Surrogate-model predictions for possibly hypothetical materials (not calculations):

## Ir (space group Fm-3m), dilute Sn solute
ML-r²SCAN results
dissolution energy from the elemental solute: 0.57 eV

## orthorhombic GeSe(001)/tetragonal CuAlS₂(101) junction
ML-r2SCAN+rVV10 results
remark: this method failed a lab check
work of separation per unit area: 0.48 J/m²

## W₃Ta₃B₄ (space group #38)
ML-r²SCAN results
elastic shear modulus: 219 GPa

## WAg₂Se₄ (space group #121), absolute temperature 300 K
ML-r²SCAN results
k_L (no isotope scattering): 1.49 W/(m·K)

## MgCdTe2 (space group R3m), Li on Mg's site
ML-HSE06 results
remark: further charges may be stable
(0/-1) charge transition level above the VBM: 0.16 eV

## ScSr₂O₃Cl (space group #129)
ML-r²SCAN results
predicted band-gap energy: 4.56 eV

## Ca₃Rb₄Br₁₀ (space group #31)
ML-HSE06 results
predicted band-gap energy: 5.66 eV

## Y₅Se₆ (space group #12), (1 0 0)-oriented surface
ML-r²SCAN results
WF: 2.77 eV

## Pna21 BeSiN2(010) on Aea2 Si2CN4(100)
ML-r2SCAN+rVV10 with HSE06 band edges results
valence band offset E_v(BeSiN₂) − E_v(Si₂CN₄): -0.23 eV

## TiZr₇O₁₆ (space group #1)
ML-r2SCANh results
ε_inf: 4.82

## interface between a-Al₀.₈Sc₀.₂O₁.₅ and Si₃Ge
ML-r2SCAN with hybrid band edges results
remark: a learned potential made the glass; this method failed a lab check
CBO (barrier for electrons): 2.02 eV

## Al3Co6Ir2W2 (space group P-6m2)
ML-r²SCAN results
direction-averaged coefficient of linear thermal expansion (CLTE) at 300 K: 8.8 10⁻⁶/K

## interface between a-Zr₀.₉La₀.₁O₁.₉₅ and InAlAs₂
ML-r2SCAN with hybrid band edges results
remark: a learned potential made the glass; this method failed a lab check
CBO (barrier for electrons): 1.39 eV

## I4/m Ti5Te4(110) on F-43m Li2AgSb(110)
ML-r2SCAN+rVV10 results
remark: this method failed a lab check
work of separation per unit area: 0.65 J/m²

## SnPtPdSr (space group #160), (10-17)-oriented surface
ML-r²SCAN results
specific surface energy: 0.90 J/m²

## Ti(11-20)/monolayer SnS₂ contact
ML-r2SCAN+rVV10 with HSE06 band edges results
remark: this method failed a lab check
n-type Schottky barrier height: 0.58 eV

## Th4Ti2Ni8Be3Ge3As4Cd4 (space group I4/mmm)
ML-r²SCAN results
bulk modulus: 119 GPa

## PtBa₈Ge₂O₁₄ (space group #165)
ML-HSE06 results
predicted band-gap energy: 3.82 eV

## P-doped Pt at 650 K
ML-r²SCAN results
ΔG_seg at grain boundaries: -1.42 eV

## In₀.₁₂₅Al₀.₄₃₇₅Ga₀.₄₃₇₅Sb/AlAsSb (Sb fraction 0.6875) on a (110) GaSb substrate
ML-HSE06 + SOC results
remark: this method failed a lab check
valence band offset E_v(In₀.₁₂₅Al₀.₄₃₇₅Ga₀.₄₃₇₅Sb) − E_v(AlAs₀.₃₁₂₅Sb₀.₆₈₇₅): 0.44 eV

## AlGaAs (Al fraction 0.25)/In₀.₂₅Al₀.₇₅As₀.₃₇₅P₀.₆₂₅ on a (001) InP substrate
ML-HSE06 + SOC results
remark: this method failed a lab check
valence band offset E_v(Al₀.₂₅Ga₀.₇₅As) − E_v(In₀.₂₅Al₀.₇₅As₀.₃₇₅P₀.₆₂₅): 0.49 eV

## In₀.₁₂₅Ga₀.₈₇₅As₀.₁₈₇₅Sb₀.₈₁₂₅/In₀.₆₈₇₅Ga₀.₃₁₂₅As₀.₅₆₂₅P₀.₄₃₇₅ on a (110) CdSe₀.₈₁₂₅Te₀.₁₈₇₅ substrate
ML-HSE06 + SOC results
remark: this method failed a lab check
valence band offset E_v(In₀.₁₂₅Ga₀.₈₇₅As₀.₁₈₇₅Sb₀.₈₁₂₅) − E_v(In₀.₆₈₇₅Ga₀.₃₁₂₅As₀.₅₆₂₅P₀.₄₃₇₅): 0.54 eV

## TaN(110)/monolayer GaS contact
ML-r2SCAN+rVV10 with HSE06 band edges results
remark: this method failed a lab check
n-type Schottky barrier height: 1.17 eV

## Ga₂InAs₃ (space group #9), Gaᵢ diffusion, ion charge: 3, path: the easiest
ML-r2SCAN on a learned potential's paths results
activation barrier for hopping: 0.91 eV

## a-Sr₃₂.₉Y₈.₇B₆.₇Al₃.₁O₂₄.₃N₂₄.₃
ML-r2SCAN+rVV10 results
remark: a learned potential made the glass
energy of formation ΔE_f: -2.12 eV per atom

## a-Ti₁₄.₂La₁₂.₄Hf₈.₈O₆₄.₆
ML-r2SCAN+rVV10 results
remark: a learned potential made the glass
dens.: 6.22 g/cm³

## ULiNaCl₆ (space group #163)
ML-r2SCAN+U results
hole effective mass m_h*: 22.5 m_0

## PtSn/Si(111), with Ga segregation
ML-r2SCAN with HSE06 band edges results
remark: this method failed a lab check
n-type Schottky barrier height: 0.73 eV

## amorphous Ba58Bi42 oxide
ML-r2SCAN+rVV10 results
remark: a learned potential made the glass
energy of formation ΔE_f: -2.16 eV per atom

## In0.9375Al0.0625As0.125P0.875/In0.3125Al0.6875P on GaAs(001)
ML-HSE06 + SOC results
remark: this method failed a lab check
valence band offset E_v(In₀.₉₃₇₅Al₀.₀₆₂₅As₀.₁₂₅P₀.₈₇₅) − E_v(In₀.₃₁₂₅Al₀.₆₈₇₅P): 0.53 eV

## Ti₃Ga/AlN(0001)
ML-r2SCAN with HSE06 band edges results
remark: this method failed a lab check
n-type Schottky barrier height: 2.80 eV

## Fe(110) on B-ended MgB2(0001) (aluminium diboride structure)
ML-r2SCAN+rVV10 results
remark: this method failed a lab check
interface separation energy: 5.71 J/m²